Learned estimates of DFT results

| formula | symmetry | method | cohesive energy with spin-orbit coupling [eV/atom] |
|---|---|---|---|
| ordered Cs0.5Rb1.5TlI3 | C2/m, No. 12 | ML-r2SCAN+rVV10 | 2.50 |
| Ba2Sn2Ga2P | C2/m | ML-r2SCAN+rVV10 | 3.57 |
| Ta6V13FeSi3Au | Pmmm, No. 47 | ML-r2SCAN | 5.66 |
| Sr6Re2ON6 | R-3, No. 148 | ML-r2SCAN | 5.00 |